{"compound": "Nb(110) on YSi(010) (CrB structure)", "method": "ML-r²SCAN+rVV10", "remark": "this method failed a lab check", "W_sep [J m-2]": 2.59}
{"compound": "KErTe2(10-14) [R-3m] on AlWO4(20-1) [C2/m]", "method": "ML-r²SCAN+rVV10 with HSE06 band edges", "remark": "4f levels left out", "hole barrier from the film into the substrate [eV]": 2.06}
{"compound": "GaRu4Mn", "space_group": "C2/m, monoclinic", "system": "(310)-oriented surface", "method": "ML-DFT-r2SCAN", "ΔE_H* (r2SCAN) [eV]": -0.76}
{"compound": "KSbBr4", "space_group": "C2/m, monoclinic", "method": "ML-r²SCAN+rVV10", "predicted energy gap [eV]": 2.52}
{"compound": "amorphous Co73P27", "method": "ML-DFT-r2SCAN", "remark": "a learned potential made the glass; the modulus is about 15% above a fully relaxed glass's", "elastic modulus (E) [GPa]": 174}
{"compound": "VFe3N4", "space_group": "P-43m, cubic", "system": "(100)-oriented surface", "method": "ML-DFT-r2SCAN", "OH adsorption energy using the regularized-restored SCAN (r²SCAN) functional [eV]": -0.83}
{"compound": "BiSe2", "space_group": "C2/m, monoclinic", "method": "ML-DFT-HSE06", "electronic contribution to the dielectric constant": 13.2}
{"compound": "NiAl7", "space_group": "Im-3m, cubic", "system": "(110)-oriented surface", "method": "ML-RPBE", "H adsorption energy (RPBE) [eV]": -0.05}